Output of a DFT surrogate:

* C18H11BrCl2N2Se (space group P-1, #2): ML-r2SCAN+rVV10 average electron effective mass 5.6 m_e
* NiAl(110) on top of SnO2(101) (rutile structure): ML-r2SCAN+rVV10 with HSE06 band edges electron Schottky barrier -0.22 eV